Estimates from a network trained on simulations for known or invented materials (not simulated directly):

Task: estimate the ML-r2SCAN+rVV10 result for triclinic Ga11H11N3O2 (space group P-1, triclinic).
Answer: mean electron mass 1.02 m_e

Q: What does ML-r2SCAN+rVV10 give for SnSe2 monolayer supported on Pt (100)?
A: The unrelaxed work of separation is 3.19 J/m².

Q: What does ML-r2SCAN+rVV10 with HSE06 band edges give for α-CaF2 (110)/orthorhombic SiSe2 (010)?
A: The valence offset (film less substrate) is -2.67 eV.

Task: estimate the ML-r2SCAN result for monoclinic NiP4 (space group P2_1/c, monoclinic).
Answer: plasma frequency 3.63 eV

Task: estimate the ML-HSE06 result for orthorhombic thallium dihydrogen phosphite (TlH2PO3) (space group Pna2_1, orthorhombic).
Answer: electronic permittivity 2.91

Q: What does ML-r2SCAN give for a (112)-oriented tetragonal Sr3Mg2Co4Si2 surface (space group P4/nmm, tetragonal)?
A: The work function is 3.01 eV.

Task: estimate the ML-r2SCAN result for rhombohedral Ba4Cu2Ag5 (space group R-3m, rhombohedral).
Answer: predicted band gap 0.00 eV

Task: estimate the ML-r2SCAN+rVV10 result for Pm-3m ScAl3(111) on P63mc ZnO(0001)A, fit 2 (remark: this method failed a lab check).
Answer: work of separation 2.75 J/m²

Task: estimate the ML-r2SCAN with hybrid band edges result for Sr2Ta2O7 deposited on GaN (remark: a learned potential made the glass; this method failed a lab check).
Answer: electron barrier 1.87 eV

Q: What does ML-r2SCAN, quasi-harmonic to first order give for cubic TlYS2 (space group Fd-3m, cubic)?
A: The mean linear thermal expansion at 300 K by r2SCAN is 14.5 10⁻⁶/K.

Q: What does ML-r2SCAN give for a Ta3Sr gate on ZrO2 (remark: a learned potential made the glass; this method failed a lab check)?
A: The effective work function is 3.54 eV.

Task: estimate the ML-r2SCAN+rVV10 with HSE06 band edges result for Pm-3n Cr3Si(100) on P-3m1 Ge2Sb2Te5(0001) (remark: this method failed a lab check).
Answer: electron barrier 0.13 eV